Estimates, from a fitted model

# ML-estimated elastic constant C11 [gigapascals]; ML-estimated shear modulus [GPa]; ML-estimated thermal conductivity [W/m·K]; ML-estimated Debye temperature [K]; ML-estimated hardness H [GPa]
rubidium tantalum oxide (Rb₃Ta₅O₁₄) = 260 65 2.13 354 7.6
Sr2Cr0.3Sb1.7O6 = 230 61 2.05 430 7.7
Ti-V compound Ti₀.₈V₀.₂ = 140 34.2 14.0 294 2.63
TlZnF3 = 130 34.6 1.75 292 1.85
magnesium aluminum sulfide (MgAl₈S₁₃) = 130 39.3 2.61 455 4.45
Fd-3m ZnCrAlO4 = 300 94 5.8 655 13.7
Sr₃AsN = 110 39.7 1.92 307 3.77
TmAl₄Ge₂Pt = 180 57 18.1 358 5.2
lanthanum iridium antimonide (LaIr₄Sb₁₂) = 190 56 3.13 255 5.7
SbAsGe₅ = 100 32.8 4.04 272 3.94
MoNbB = 490 169 51 581 16.7
ErCo₂SiB₂ = 330 104 18.6 501 11.8
Mn2Ge3Mo4O20 = 130 30.9 2.33 372 5.6
Ag-Au compound Ag₀.₇₇Au₀.₂₃ = 140 33.4 290 213 1.78
Fm-3m KTeCl₂ = 22 6.7 1.20 153 0.57
Cu-Fe-Ga compound Cu₂FeGa = 140 46.5 32.4 317 3.01
holmium lead sulfide (Ho₂Pb₂S₇) (Fd-3m) = 100 31.0 0.80 231 2.35
Fm-3m Rb2PtBr6 = 20 7.1 0.65 124 0.84
GeTi₃ = 210 62 12.5 375 9.0
Sm-Ga-Pt compound Sm₂Ga₃Pt = 150 48.1 11.0 279 4.84
gold nickel germanide (AuNi₂Ge₂) = 210 45.4 26.2 281 4.07
rubidium germanide (RbGe₃) = 50 15.6 2.67 215 2.21
Tb-La compound Tb₀.₉₅La₀.₀₅ = 66 21.4 7.0 167 0.59
LaPd4Y12 = 72 16.1 0.89 186 2.09